Output of a DFT surrogate for known or invented materials (not simulated directly)

According to ML-r2SCAN, Sr4ON2 in Fd-3m has a hole mass of 3.19 m_e.